Provenance: each value below was estimated by a machine-learned model emulating the named method, and none was calculated or measured. Some random noise has been added.

According to estimated HSE06, the Eb (neutral pair from neutral constituents, energy released on pairing) for Si replacing W neighboring a vanadium interstitial defect in tungstenite (tungsten(IV) sulfide) (P63/mmc) equals 2.5 eV.
[estimated HSE06] The association energy for neutral defects (energy cost of separating the pair) for Si on Al's site next to interstitial Cl in wurtzite AlN (P63mc) is about 3.7 eV.
Modelling single-layer MoTe₂ containing an added C atom on top of the layer and the V_Te defect as nearest neighbours with estimated HSE06, one finds that the binding energy (drop in energy from two distant neutral defects to one neutral pair) is 2.3 eV.
The segregation energy (dopant energy at the best interface site minus that inside the semiconductor) that estimated r²SCAN assigns to Yb on Ge(110) with interstitial Hf at the interface (remark: an idealized interface) is -2.8 eV.
When the Cd(0001)/B-terminated ZrB₂(0001) junction incorporating Cl at 8.7 atoms per nm² (remark: not checked against measurements) is treated with estimated r²SCAN, the work of separation (relaxed separated slabs minus the joined interface, per unit area, with the impurity on its preferred side) is 0.03 J m-2.
The incremental interstitial binding energy that estimated HSE06 assigns to an extra O atom between lattice sites bound to a single NV defect in diamond cubic Si (remark: all defects neutral) is about 2.55 eV.
System: the Sn(100)/MoB₂(10-14) junction incorporating 0.80 ML of H (remark: this method has passed no lab check, and failed one on pairs that react); functional: estimated r2SCAN+rVV10; film-substrate work of separation (including relaxation, with the impurity remaining on the surface where it is more stable): about 0.8 J m-2.
For In occupying one Si site at the interface that Si(111) forms with HfRh (remark: an idealized interface), the dopant segregation energy (positive if the dopant prefers the semiconductor interior to every interface site) at the estimated r²SCAN level of theory is about -1.2 eV.
We consider the O_i–Pt_i center in α-OSn (P4/nmm, no. 129), for which the estimated HSE06 binding energy (positive if they attract) (between neutral defects) is about 0.37 eV.
The entry for a vacancy–Co defect pair (Va_{Sb}–Co_{Ga}) in gallium(III) antimonide-I records the estimated HSE06 E_b for neutral defects (positive = bound) as about 0.76 eV.
Result for one O atom in an interstitial position bound to the dopant-decorated vacancy SnV in diamond-cubic germanium (remark: all defects neutral), estimated HSE06 level, interstitial-to-cluster binding energy: 1.5 eV.
With the estimated r²SCAN functional, the work of separation (relaxed, with the impurity staying on whichever surface gives the lower energy) for Al(001) on TaSi₂(11-21) with Si at a dose of 6.1e14 cm^-2 trapped beneath the film (remark: not checked against measurements) works out to 1.48 J m-2.
For a system consisting of S at an interstitial site at the Si(001) face beneath a layer of a-Ta₀.₇Ga₀.₃O₂.₂ (remark: an idealized interface; a learned potential made the glass), the estimated r²SCAN segregation energy (negative when the best interface site is more stable than a site inside the semiconductor) is about -2.9 eV.
